| compound | space group | functional | universal anisotropy factor A$_{U}$ |
|---|---|---|---|
| tetragonal NbPd$_{4}$Au$_{3}$ | I4/mmm | ML-r²SCAN | 0.6 |